Machine-learning estimates, not calculations

* 4H-SiC, H–Sn complex (H_{i}–Sn_{C}): surrogate HSE06 (remark: shallow levels aren't counted) trap level Et − Ev (2+/+) 0.05 eV
* baddeleyite (ZrO2), As–Al complex (AsZr–AlZr): ML-HSE06 (remark: shallow levels aren't counted) trap level Et − Ev (2-/4-) 4.71 eV
* baddeleyite-type HfO2, Mn–vacancy complex (Mn_{i}–V_{O}): ML-estimated HSE06 (remark: shallow levels aren't counted) trap level Et − Ev (5+/4+) 1.47 eV